| compound | space group | case | functional | remark | result |
|---|---|---|---|---|---|
| Cs5TlBr6 | C2/m | - | ML-r2SCAN+rVV10 | without LO-TO splitting | ω_max(Γ) 121 cm-1 |
| K3Mg3ZnNi4O15 | C2, No. 5 | - | ML-DFT (r2SCAN) | - | formation energy per atom -1.54 eV per atom |
| melt-quenched amorphous 84Al2O3–9B2O3–7Ga2O3 (mol%) | - | - | ML-r2SCAN+rVV10 | a learned potential made the glass | elastic modulus 152 GPa |
| YZr3N4 | Cmmm | neutral N vacancy, N-rich | ML-DFT (r2SCAN) | - | E_form 3.77 eV |
| Cr3Ge7 | Im-3m, No. 229 | (110) face | ML-DFT (r2SCAN) | - | work function 4.34 eV |
| Co2PdGa6 | P-3m1 | - | ML-DFT (r2SCAN) | - | bulk modulus K 117 GPa |
| Y8V3Ni3Pd2 | P2/m, No. 10 | - | ML-DFT (r2SCAN) | - | bulk modulus K 71 GPa |
| melt-quenched amorphous 60.7La2O3–20.6Al2O3–13.1BaO–5.6Y2O3 (mol%) | - | - | ML-r2SCAN+rVV10 | a learned potential made the glass | formation energy per atom -3.57 eV per atom |
| Cs2CdCl4 | I4/mmm, No. 139 | point defect Cl_{i} | ML-DD-RSH-CAM | further charges may be stable | E(+/0) - E_VBM 2.49 eV |
| amorphous Co79Ni9Si12 | - | - | ML-DFT (r2SCAN) | a learned potential made the glass | formation energy per atom 0.00 eV per atom |
| Sc2PtIn | Fm-3m | - | ML-r2SCAN+rVV10 | - | shear modulus μ 29.3 GPa |
| melt-quenched amorphous 65.2ZrO2–27.8ZnO–7Al2O3 (mol%) | - | - | ML-DFT (r2SCAN) | a learned potential made the glass | ε_s 19.9 |